# Predictions of a model fitted to DFT for known or invented materials

compound  space group  system  theory  c-axis phonon thermal conductivity kph [W/(m·K)]
BaZnSe₂  Pmc2₁  at 300 K  ML-r²SCAN+rVV10  1.11
ZnSrSnS3  Pnma  at 300 K  ML-r²SCAN+rVV10  1.21
Rb₂BiMoO₄(VO₄)  Ibca  at 300 K  ML-r²SCAN  0.74
CrHoS₃  Pnma  at 300 K  ML-r²SCAN  2.34
Na₅La₄Hf₄O₁₆F  I4̄  at 300 K  ML-r²SCAN  1.36
CaGa2O4  Pnma  at 300 K  ML-r²SCAN+U  7.3
BaP₂  P4₁2₁2  at 300 K  ML-r²SCAN+rVV10  0.91
Ag₂MnAsS₄  I4̄  at 300 K  ML-r²SCAN  0.55
K₂TaSi₂Ag₃Te₂S₇  P3m1  at 300 K  ML-r²SCAN  0.346
Ba3NiNb2O9  P-3m1  at 300 K  ML-r²SCAN+U  5.1
Mn₂Te₄MoIr₂O₁₈  P1̄  at 300 K  ML-r²SCAN+U  3.03
GdAlTeO₆  P3̄1c  at 300 K  ML-r²SCAN+U  8.7
AcLaAl₂O₆  R3̄c  at 300 K  ML-r²SCAN  7.8
Y₂SrSe₄  Cmc2₁  at 300 K  ML-r²SCAN+rVV10  1.39
Sm₃MoO₆(AlO₃)  P6₃  at 300 K  ML-r²SCAN  3.01
Al₂SiSe  I4̄2d  at 300 K  ML-r²SCAN+rVV10  18.5
MgGeIrO₆  P3̄1c  at 300 K  ML-r²SCAN  5.8
KSrO₂  C2/m  at 300 K  ML-r²SCAN  3.43
BaAgAs  C2/m  at 300 K  ML-r²SCAN+rVV10  1.51
Ca₃Ti₂O₇  Imm2  at 300 K  ML-r²SCAN  2.86
Ca₃Ni₂O₄Br₂  I4/mmm  at 300 K  ML-r²SCAN+rVV10  0.78
SrGd2O4  Pnma  at 300 K  ML-r²SCAN  2.26
Ca₁₀(AsO₄)₆Se  P1̄  at 300 K  ML-r²SCAN  1.29
SrNiH5  P212121  at 300 K  ML-r²SCAN+U  2.68